Estimated by a model fitted to DFT

We ran ML-r²SCAN+rVV10 on P42/n Zr3Si(110) on R-3m Sr3V2O8(01-12) (remark: this method failed a lab check: work of separation) and found that its work per unit area to separate the interface into two free surfaces is 1.8 J m-2.
We ran ML-r²SCAN+rVV10 on L12 VIr3(111)/hexagonal BeO(0001)A (remark: this method failed a lab check: work of separation) and found that its work per unit area to separate the interface into two free surfaces is 2.53 J m-2.
We ran ML-r²SCAN+rVV10 on K(110)/TiSi-terminated Ti5Si3(0001) (Mn5Si3 type) (remark: this method has passed no lab check, and failed one on pairs that react) and found that its reversible work per unit area to separate the interface into two free surfaces is 0.97 J m-2.
We ran ML-r²SCAN+rVV10 on Fe(110)/TiAl-terminated Ti3AlC(001) (antiperovskite type) (remark: this method has passed no lab check, and failed one on pairs that react) and found that its reversible work per unit area to separate the interface into two free surfaces is 3.77 J m-2.
We ran ML-r²SCAN+rVV10 on cubic Fe4N(100)/hexagonal Ti2GaC(0001) and found that its work per unit area to separate the interface into two free surfaces is 4.79 J m-2.
When cubic VN(100)/cubic PdCu3(110) is calculated with ML-r²SCAN+rVV10, the work per unit area to separate the interface into two free surfaces is 2.04 J m-2.
We ran ML-r²SCAN+rVV10 on C2/m BaBiO3(010) on Pm-3m BaZrO3(110) and found that its work per unit area to separate the interface into two free surfaces is 2.36 J m-2.
We ran ML-r²SCAN+rVV10 on Fm-3m TiN(100) on C2/m Hf2Te(100) and found that its work per unit area to separate the interface into two free surfaces is 1.64 J m-2.
When fcc Cu(100)/tetragonal CuAlS2(110) is calculated with ML-r²SCAN+rVV10 (remark: this method failed a lab check: work of separation), the work per unit area to separate the interface into two free surfaces is 1.31 J m-2.
When P21/c Pd7Se2(10-1) on C2/m Ta2Te3(20-1) is calculated with ML-r²SCAN+rVV10, the work per unit area to separate the interface into two free surfaces is 1.11 J m-2.
We ran ML-r²SCAN+rVV10 on Im-3m Mo(100) on P213 RhSi(100) and found that its work per unit area to separate the interface into two free surfaces is 4.2 J m-2.
When cubic RbF(100)/hexagonal MoSe2(0001) is calculated with ML-r²SCAN+rVV10, the work per unit area to separate the interface into two free surfaces is 0.25 J m-2.
We ran ML-r²SCAN+rVV10 on body-centered tetragonal In(001)/rhombohedral LaCuO2(01-12) (remark: this method failed a lab check: work of separation) and found that its work per unit area to separate the interface into two free surfaces is 0.71 J m-2.
When fluorite-type NiSi2(111)/monoclinic NbTe2(20-1) is calculated with ML-r²SCAN+rVV10, the work per unit area to separate the interface into two free surfaces is 0.81 J m-2.
When La(001)/CaSnO3(001) (orthorhombic perovskite type) is calculated with ML-r²SCAN+rVV10 (remark: this method failed a lab check: a work of adhesion's change between two substrates), the reversible work per unit area to separate the interface into two free surfaces is 3.19 J m-2.
We ran ML-r²SCAN+rVV10 on P213 CoSi(110) on F-43m InP(100) (remark: this method failed a lab check: work of separation) and found that its work per unit area to separate the interface into two free surfaces is 1.92 J m-2.
We ran ML-r²SCAN+rVV10 on P21/m Nb2Se3(10-1) on Fm-3m BaS(100) (remark: this method failed a lab check: work of separation) and found that its work per unit area to separate the interface into two free surfaces is 0.43 J m-2.
When P6/mmm TaB2(10-11) on I4/mmm WSi2(001) is calculated with ML-r²SCAN+rVV10, the work per unit area to separate the interface into two free surfaces is 2.71 J m-2.
When cubic CdSe(110)/rhombohedral RbHoSe2(10-14) is calculated with ML-r²SCAN+rVV10, the work per unit area to separate the interface into two free surfaces is 0.51 J m-2.
When rock-salt PaN(100)/cubic SnF3(110) is calculated with ML-r²SCAN+rVV10 (remark: this method failed a lab check: work of separation), the work per unit area to separate the interface into two free surfaces is 2.61 J m-2.
When Zr(0001)/Si2N2O(010) (sinoite type) is calculated with ML-r²SCAN+rVV10 (remark: this method failed its lab check), the reversible work per unit area to separate the interface into two free surfaces is 3.14 J m-2.
When Fm-3m LaSb(100) on I-42m V3S(100) is calculated with ML-r²SCAN+rVV10, the work per unit area to separate the interface into two free surfaces is 2.21 J m-2.
We ran ML-r²SCAN+rVV10 on Zn(0001)/V2O5(001) (shcherbinaite type) (remark: this method failed a lab check: a work of adhesion's change between two substrates) and found that its reversible work per unit area to separate the interface into two free surfaces is 0.66 J m-2.
When hexagonal Ho(10-11)/orthorhombic V2C(010) is calculated with ML-r²SCAN+rVV10, the work per unit area to separate the interface into two free surfaces is 3.8 J m-2.
When antifluorite Ir2P(110)/orthorhombic Au2O3(110) is calculated with ML-r²SCAN+rVV10 (remark: this method failed a lab check: work of separation), the work per unit area to separate the interface into two free surfaces is 3.37 J m-2.
We ran ML-r²SCAN+rVV10 on fcc Au(111)/rhombohedral CrI3(0001) (remark: this method failed a lab check: work of separation) and found that its work per unit area to separate the interface into two free surfaces is 0.47 J m-2.
We ran ML-r²SCAN+rVV10 on NaCl-type NdTe(100)/B2 YAg(111) and found that its work per unit area to separate the interface into two free surfaces is 1.33 J m-2.
When R-3 CrBr3(0001) on P-6m2 GaSe(0001) is calculated with ML-r²SCAN+rVV10, the work per unit area to separate the interface into two free surfaces is 0.26 J m-2.
When P4/mmm PdHg(110) on Pm-3m YPt3(100) is calculated with ML-r²SCAN+rVV10, the work per unit area to separate the interface into two free surfaces is 2.86 J m-2.
We ran ML-r²SCAN+rVV10 on R-3m LiPb(11-20) on R-3m PtCoO2(0001) and found that its work per unit area to separate the interface into two free surfaces is 3.68 J m-2.
We ran ML-r²SCAN+rVV10 on orthorhombic YGe3(010)/tetragonal Cu2CdSnS4(001) (remark: this method failed a lab check: work of separation) and found that its work per unit area to separate the interface into two free surfaces is 2.23 J m-2.
We ran ML-r²SCAN+rVV10 on fcc Pt(111)/cubic CsPbCl3(100) (remark: this method failed a lab check: work of separation) and found that its work per unit area to separate the interface into two free surfaces is 0.86 J m-2.